Machine-learning estimates, not calculations

ML-HSE06 predicts that Se on O's site next to interstitial Ni in anatase TiO2 (remark: shallow levels aren't counted) has a transition level above valence band (+4/+2) of 1.7 eV.

estimated HSE06 gives the first-neighbour pair formed by Al occupying one Zn site and C at an interstitial site in zinc-blende ZnS a binding energy (positive if they attract) (Fermi level at the valence band's top) of -0.88 eV.

surrogate HSE06 gives a Ni_i interstitial beside Cl at an O site in B4 ZnO (remark: shallow levels aren't counted) a +2/+1 thermodynamic level (from VBM) of 1.7 eV.

estimated HSE06 gives interstitial Na immediately neighbouring O substituting for N in bulk hexagonal BN a reaction energy gain for O_N(0) + Na_i(0) → O_N–Na_i(0) of 2.16 eV.

estimated HSE06 gives Ca in place of one Ga atom paired with Cu substituting for Ga in zinc-blende GaAs a binding energy for Ca_Ga(-1) + Cu_Ga(0) + h⁺ → Ca_Ga–Cu_Ga(0) of 0.26 eV.

ML-predicted HSE06 gives the B_Be-In_Be complex in wurtzite BeO (space group P63mc) a binding energy, neutral complex from neutral partners of 2.83 eV.

ML-estimated HSE06 predicts that the nearest-neighbour configuration of C at a site normally held by O and Na occupying one Si site in alpha-quartz SiO2 has a binding energy at E_F = the conduction band's bottom of -3.52 eV.

ML-predicted HSE06 predicts that the Ba_Hf-La_Hf complex in monoclinic HfO2 has a binding energy evaluated at mid-gap of -0.08 eV.

surrogate HSE06 predicts that a nearest-neighbor pair of an iron interstitial and a Cu_i interstitial in cubic BAs (space group F-43m) (remark: shallow levels aren't counted) has a +1/0 level relative to the VBM of 1.52 eV.

ML-predicted r2SCAN predicts that vacancy-mediated Ta_Ge (V_Ge partner) in charge state +1 in Ge (diamond-cubic) has a kinetic barrier to long-range diffusion of 1.65 eV.

ML-HSE06 predicts that the nearest-neighbour configuration of Si occupying one Al site and K substituting for Al in wurtzite AlN (space group P63mc) has an energy gain upon K_Al(0) + Si_Al(+1) → K_Al–Si_Al(+1) of 0.63 eV.

estimated HSE06 predicts that a vacancy on the O sublattice directly beside the Ga interstitial in β-Ga2O3 (remark: shallow levels aren't counted) has a transition level above valence band (+1/-1) of 4.18 eV.

estimated HSE06 gives Be at a site normally held by La in the first coordination shell of interstitial Cl in rhombohedral perovskite LaAlO3 a binding energy (positive if they attract) (Be_La(+1) + Cl_i(+2) → Be_La–Cl_i(+3)) of 1.86 eV.

ML-estimated HSE06 predicts that the Mg_In-Ni_i complex in zinc-blende InP has an energy released by the reaction Mg_In(-1) + Ni_i(+1) → Mg_In–Ni_i(0) of 0.56 eV.

surrogate HSE06 predicts that Sn(Ca) diffusing via V(Ca) [-2] in CaF2 (space group Fm-3m) (fluorite-type) has a migration barrier of 2.01 eV.

surrogate HSE06 gives the Lu interstitial in charge state +3 in Sc2O3 (space group Ia-3) (bixbyite) a long-range migration barrier of 2.11 eV.

ML-predicted HSE06 gives the Mn_Si-H_i pair in β-Si3N4 (space group P63/m) (remark: shallow levels aren't counted) a 0/-1 charge-state transition energy above the VBM of 2.4 eV.

ML-predicted HSE06 gives an Al_Y substitution next to Sb at an Y site in bixbyite Y2O3 a binding energy of the complex formed via Al_Y(0) + Sb_Y(+2) → Al_Y–Sb_Y(+2) of 0.55 eV.

ML-r2SCAN gives Si_int(-2) in Al2O3 (space group R-3c) (corundum) a migration barrier of 1.9 eV.

ML-predicted r2SCAN predicts that I_i carrying total charge +1 in ZnTe (zinc-blende) has a migration barrier of 0.8 eV.

ML-estimated HSE06 gives Sc on Ga's site next to interstitial N in wurtzite GaN (remark: shallow levels aren't counted) a 0/-1 level, VBM-referenced of 2.44 eV.

ML-predicted HSE06 gives Y on Cu's site next to interstitial Ni in Cu2O (space group Pn-3m) (remark: shallow levels aren't counted) a transition level above valence band (+1/0) of 1.45 eV.

ML-estimated r2SCAN gives the As interstitial in charge state +5 in ZrO2 (space group P42/nmc) (tetragonal) a migration barrier of 2.57 eV.

estimated HSE06 gives chlorine on the oxygen site next to a Fe_i interstitial in rock-salt MgO (remark: shallow levels aren't counted) a thermodynamic +2/+1 level above the valence band of 4.22 eV.

estimated HSE06 predicts that the Be-on-Si substitution immediately neighbouring B at a site normally held by Hf in hafnon, HfSiO4 (remark: shallow levels aren't counted) has a -3/-4 level relative to the VBM of 7.11 eV.

surrogate HSE06 predicts that tungsten in place of one germanium atom paired with a fluorine atom at an interstitial site in SiGe, ordered as zinc blende (the real alloy is random) has a binding energy for W_Ge(+2) + F_i(-1) → W_Ge–F_i(+1) of 1.06 eV.

ML-r2SCAN gives the Br interstitial carrying total charge +3 in La2O3 (space group P-3m1) (hexagonal) a migration enthalpy of 1.63 eV.

surrogate r2SCAN predicts that the Mo_Sn-V_Sn pair carrying total charge -2 in SnO2 (rutile) has a migration barrier of 3.69 eV.

surrogate HSE06 predicts that the Cr_i-H_i complex in orthorhombic Si2N2O has a pair binding energy for a Fermi level at the conduction band's bottom of -0.01 eV.

estimated HSE06 gives a N interstitial beside Zn replacing a Si atom in 4H-SiC an energy gain upon Zn_Si(0) + N_i(+1) → Zn_Si–N_i(+1) of 1.95 eV.

ML-estimated HSE06 gives Zr_Ga–V_Ga pair, q = -2 in GaP (zinc-blende) a migration barrier of 2.22 eV.

ML-estimated HSE06 gives the nearest-neighbour configuration of the Mo monovacancy and Sc on the Mo sublattice in bulk 2H-MoS2 a binding energy associated with Sc_Mo(-1) + v_Mo(0) → Sc_Mo–v_Mo(-1) of 1.1 eV.